ordered Cs0.5Na0.5InI4 (P1, triclinic) by ML-r²SCAN+rVV10 -> estimated smallest direct gap including spin–orbit coupling (SOC) 2.56 eV
RbCl2TaBr8 (P2/m) by ML-r²SCAN+rVV10 -> estimated smallest direct gap including spin–orbit coupling (SOC) 1.74 eV
LiPd2AuO6 (Cmmm, orthorhombic) by ML-HSE06 -> estimated smallest direct gap including spin–orbit coupling (SOC) 1.62 eV
AgScGe2S6 (C2/c, monoclinic) by ML-r²SCAN -> estimated smallest direct gap including spin–orbit coupling (SOC) 1.61 eV
SrGe3Se4 (I4/m, tetragonal) by ML-r²SCAN+rVV10 -> estimated smallest direct gap including spin–orbit coupling (SOC) 0.93 eV
Ba2ThSe6 (P42/nmc, tetragonal) by ML-r²SCAN+rVV10 -> estimated smallest direct gap including spin–orbit coupling (SOC) 0.98 eV
C34H28CoN4O10 (P-1, triclinic) by ML-r²SCAN+rVV10 -> estimated smallest direct gap including spin–orbit coupling (SOC) 1.45 eV
Rb3Ca2PaTe6 (C2/m, monoclinic) by ML-HSE06 -> estimated smallest direct gap including spin–orbit coupling (SOC) 2.08 eV
Rb3HgCl5 (Pnma, orthorhombic) by ML-HSE06 -> estimated smallest direct gap including spin–orbit coupling (SOC) 4.18 eV
NaHgPO4 (Cmcm, orthorhombic) by ML-r²SCAN -> estimated smallest direct gap including spin–orbit coupling (SOC) 2.49 eV
Sr2TlInSn2Te7 (P-1, triclinic) by ML-r²SCAN+rVV10 -> estimated smallest direct gap including spin–orbit coupling (SOC) 0.68 eV
LuAsO3 (Pnma, orthorhombic) by ML-r²SCAN -> estimated smallest direct gap including spin–orbit coupling (SOC) 3.40 eV
Na2LiSc3Cr4Mo2O24 (P3) by ML-r²SCAN -> estimated smallest direct gap including spin–orbit coupling (SOC) 2.71 eV
C20H15CuN2Sn (C2/c, monoclinic) by ML-r²SCAN+rVV10 -> estimated smallest direct gap including spin–orbit coupling (SOC) 2.45 eV
KAgTiBr6 (P312, trigonal) by ML-r²SCAN+rVV10 -> estimated smallest direct gap including spin–orbit coupling (SOC) 1.13 eV
YAlMoO6 (P-31c, trigonal) by ML-r²SCAN -> estimated smallest direct gap including spin–orbit coupling (SOC) 2.67 eV